These calculated values have been blurred a little, so none is exact

According to approximate HSE06, a complex of substitutional lanthanum on the hafnium site and substitutional aluminum on the zirconium site in ordered Hf<sub>0.5</sub>Zr<sub>0.5</sub>O<sub>2</sub> in Pc, #7 (ordered alloy phase) (remark: the host may rearrange around Al_Zr–La_Hf(0)) has a (0/-2) charge transition level above the VBM of 1.27 eV.
At the approximate HSE06 level, a complex of antisite silicon on the carbon sublattice and antisite carbon on the silicon sublattice in 4H-carborundum in P6<sub>3</sub>mc, #186 shows a (+1/0) charge transition level above the VBM of 0.2 eV.
At the approximate HSE06 level, Al on Ga's site next to Li on Ga's site in wurtzite GaN in P63mc shows a binding energy (> 0 is attractive) for E<sub>F</sub> at the VBM of -0.24 eV.
At the approximate HSE06 level, a complex of an oxygen interstitial and an oxygen interstitial in o-hafnium(IV) oxide in Pca2<sub>1</sub>, #29 shows a binding energy (> 0 is attractive) for O<sub>i</sub><sup>-2</sup> + O<sub>i</sub><sup>0</sup> ⇌ (O<sub>i</sub>-O<sub>i</sub>)<sup>-2</sup> of 0.18 eV.